Cs2As6Te (P1) was studied in ML-r2SCAN, where its vibrational free energy (1000 K) equals -533 meV/atom.